## amorphous Si85B15 oxynitride with 30% N
ML-r2SCAN+rVV10 results
remark: a learned potential made the glass
formation energy: -2.24 eV/atom

## monoclinic Pb3TiO4 [Cm], (10-1) face
ML-r²SCAN results
surface energy: 0.32 J/m2

## orthorhombic Pr3O4Br [Cmcm]
ML-r²SCAN results
electronic permittivity: 3.87

## monoclinic PuInNi7Te4 [Pm]
ML-r²SCAN results
shear modulus: 33.2 GPa

## Ta6MoMn5 [P6222]
ML-r²SCAN results
phonon-limited resistivity at 300 K: 25.9 μΩ cm

## triclinic C20H18N4 [P-1]
ML-r²SCAN results
hole mass: 6.3 m_e

## CsSrF6 [Pm-3]
ML-r²SCAN results
hole mass: 13.4 m_e

## TiO(SO4) [Pnma], Ti on S's site
ML-HSE06 results
remark: further charges may be stable
transition level above valence band (0/-1): 2.11 eV

## triclinic UCl3·7H2O [P-1]
ML-vdW-DF3-opt2 results
predicted band gap: 0.66 eV

## two-layer AgScAs2Se6
ML-r2SCAN+rVV10 results
remark: this method failed a lab check
work of separation: 0.279 J/m²

## RhPt2Cu [Cmmm]
ML-HSE06 results
predicted band gap: 0.00 eV

## monoclinic CsBeP [C2/m], (001) face, from the bulk band edges
ML-r²SCAN results
ionization energy: 1.72 eV

## rhombohedral Li2ZrMoO6 [R3]
ML-r2SCAN+U results
formation energy: -2.64 eV/atom

## tetragonal LiCoSn4 [I4/mcm], (100) face
ML-r²SCAN results
surface energy: 0.60 J/m2

## a-ZrO2 covered by crystalline VN, interfacial oxygen 7 nm⁻²
ML-r²SCAN results
remark: a learned potential made the glass
unrelaxed work of separation: 3.83 J/m²

## Cu2MnTe3 [Pmmn], Mn migration by the vacancy mechanism, charge: 2, path: the easiest
ML-HSE06 on a learned potential's paths results
migration barrier: 0.87 eV

## Pmn21 Ag3PSe4(010) on P-3m1 La2O2S(0001)
ML-r2SCAN+rVV10 with HSE06 band edges results
valence offset (film less substrate): 0.61 eV

## amorphous molybdenum-germanium-tellurium (25 at.% Mo, 4 at.% Ge and 71 at.% Te)
ML-r2SCAN+rVV10 results
remark: a learned potential made the glass
formation energy: -0.11 eV/atom

## triclinic Sr3Ca3Si2BiO3 [P-1]
ML-r²SCAN results
formation energy: -1.90 eV/atom

## tetragonal Na8Sn [I4/mmm], (301) face
ML-r2SCAN+rVV10 results
work function: 2.80 eV

## amorphous Si27.1W6.8B1.8O38.6N25.7
ML-r²SCAN results
remark: a learned potential made the glass
static dielectric constant: 7.07

## tetragonal Cs2Ge2Se5 [I-42m]
ML-r²SCAN results
mean linear thermal expansion at 300 K: 26.6 ppm/K

## rhombohedral SrPb2US6 [R-3c]
ML-r2SCAN+rVV10 results
hole mass: 1.20 m_e

## tetragonal Cu2ZnGeS4(001)/hexagonal ZnO(11-20) junction
ML-r2SCAN+rVV10 results
remark: this method failed a lab check
work of separation: 1.12 J/m²